ML-HSE06 hybrid DFT predicts that FeTeO₄ (space group Pmn2₁) has a predicted bandgap energy of 1.07 eV.
ML-HSE06 hybrid DFT gives TlGaS₃ (space group P2₁/c) a predicted bandgap energy of 2.70 eV.
ML-HSE06 hybrid DFT gives Mg2MnRuN4 (space group C2/m) a predicted bandgap energy of 0.14 eV.
ML-HSE06 hybrid DFT predicts that Ag₂CdBr₄ (space group Cmcm) has a predicted bandgap energy of 2.37 eV.
ML-DD-r2SCANH with spin-orbit coupling gives Cs₄Mg₃Be₃H₁₆ (space group R3) a predicted bandgap energy of 6.39 eV.
ML-HSE06 hybrid DFT gives Sc₄TeS₂ (space group R3̄m) a predicted bandgap energy of 0.00 eV.
ML-HSE06 hybrid DFT predicts that KGeAsS2F18 (space group P-1) has a predicted bandgap energy of 6.43 eV.
ML-HSE06 hybrid DFT predicts that SrCaBN₂Br (space group R3m) has a predicted bandgap energy of 3.93 eV.
ML-HSE06 hybrid DFT predicts that NaTi(HF₂)F₄ (space group P1̄) has a predicted bandgap energy of 6.94 eV.
ML-HSEsol gives MgSr₇S₈ (space group Cm) a predicted bandgap energy of 3.50 eV.
ML-HSE06 hybrid DFT gives trifluorosulfonium tetrafluoroborate (space group P2₁3) a predicted bandgap energy of 7.84 eV.
ML-HSE06 hybrid DFT gives NaMnInCl4 (space group P21/m) a predicted bandgap energy of 4.18 eV.
ML-HSE06 hybrid DFT predicts that Ca₃Ag₃GaTe₆ (space group Cmc2₁) has a predicted bandgap energy of 1.47 eV.
ML-HSE06 with spin-orbit coupling gives AgCu2TaSe4 (space group P-42m) a predicted bandgap energy of 2.28 eV.
ML-HSE06 hybrid DFT predicts that TlRbSrS₃ (space group C2/m) has a predicted bandgap energy of 2.27 eV.
ML-G0W0 with spin-orbit coupling gives Ag2VAsO6 (space group R3) a predicted bandgap energy of 2.02 eV.
ML-HSE06 hybrid DFT predicts that W₂SbS₃ (space group P6₃/mmc) has a predicted bandgap energy of 0.00 eV.
ML-HSE06 hybrid DFT gives SrCa2V2O8 (space group R-3m) a predicted bandgap energy of 5.14 eV.
ML-DD-r2SCANH with spin-orbit coupling predicts that ScGa(AcO₃)₂ (space group R3̄) has a predicted bandgap energy of 7.05 eV.
ML-HSE06 hybrid DFT predicts that Na₂LaNbO₅ (space group P4/nmm) has a predicted bandgap energy of 4.73 eV.
ML-HSE06 hybrid DFT gives K₅SnC₃O₆F₇ (space group P1) a predicted bandgap energy of 6.05 eV.
ML-HSE06 hybrid DFT gives TlCdAsCl₆ (space group P1) a predicted bandgap energy of 4.02 eV.
ML-HSE06 hybrid DFT predicts that CsKUF6 (space group P312) has a predicted bandgap energy of 3.59 eV.
ML-HSE06 hybrid DFT gives Au₄MnS₄ (space group Pm) a predicted bandgap energy of 0.08 eV.